Estimates for ideal, clean interfaces

CuSe2(001) [Pnnm]/MoGe2(001) [Pnma] junction
functional: surrogate r²SCAN+rVV10
ideal work of separation: 2.4 J m-2

Nb3Ge(100) [Pm-3n]/ZrMo2(100) [Fd-3m] junction
functional: surrogate r²SCAN+rVV10
ideal work of separation: 5.57 J m-2

PdCoO2(01-12) [R-3m]/YOF(0001) [R-3m] junction
functional: surrogate r²SCAN+rVV10
remark: this method failed a lab check: work of separation
ideal work of separation: 0.6 J m-2

Pm-3n Nb3Sn(100) on I4/mmm WSi2(110)
functional: surrogate r²SCAN+rVV10
ideal work of separation: 3.64 J m-2